Estimates, from a fitted model

For each compound: ML-estimated Debye temperature Θ_D [K]; ML-estimated bulk modulus [gigapascals]
Fe8GdSi2Ge2: 419, 154
MoW2C: 432, 338
NbTeS: 206, 47.7
GaH4C7Br4OF: 169, 9.5
Pr2Zr2S7 [Fd-3m]: 313, 81
Eu0.5La1.5Ir2O7: 369, 180
Rh3Ga2Rb [#62]: 269, 100
SmNi2AsSi: 359, 125